Estimated by a model fitted to DFT

surrogate DFT-HSE06 predicts that Si-site Be complexed with C-site Sn in 4H-silicon carbide (space group #186) has a pairing energy ((Be_{Si}–Sn_{C})²⁻ formed from Be_{Si}²⁻ + Sn_{C}⁰, positive means attraction) of 0.93 eV.